Estimates, from a fitted model

For each compound: ML-estimated relative permittivity; ML-estimated ion-clamped dielectric constant
Ca5Nb2Sb2O15: 24.1, 4.07
LiNdSi2O6: 9.6, 2.99
La0.47Ca0.53MnO3: 24.3, 6.2
AgFeAsO4: 9.8, 3.81
LuMg2TaO6: 17.0, 3.79
SrZr0.1Hf0.9P2O8: 9.5, 2.86
Ca3NiO4: 12.4, 3.85
Ba2PrTaO6: 40.3, 4.36
Ho3Tm3Sc3TaO16: 19.9, 4.02
Sr4YB3O10: 10.5, 2.97
Tb2GeSeO4: 14.8, 4.76
Ca3Sr0.02Ni0.98PtO6: 12.6, 4.31
BiOBr0.12I0.88: 38.6, 7.4
In2CO5: 13.5, 3.56
K3NiN3O10: 4.76, 2.37
Sr2LaPO6: 15.0, 3.36
CrPb3Br2O5: 20.3, 5.2
Si0.2Ge0.8O2: 6.7, 2.84
Eu2Si0.5Ge0.5Cl2O3: 8.6, 3.15
Sc2S0.75Se2.25: 19.7, 7.9
Na6AlSb2As: 12.7, 7.0
strontium scandate (SrSc2O4): 17.4, 4.02
Mg6.79Co0.21Si4H2O16: 7.1, 2.59
Li2ZnP2O7: 6.8, 2.52
LaNbSe4: 21.2, 10.1
Ba2YbNb0.96P0.04Ce0.018O6.036: 34.0, 4.27
CsBe2P3O10: 5.3, 2.35
Y6S10O39: 6.1, 2.43
EuZn1.8Ge0.2P2: 17.5, 11.3
Na3MnF5: 6.2, 1.81
Hf3Ti2(PbO3)5: 277, 5.7
PrSnTaO6: 25.0, 4.26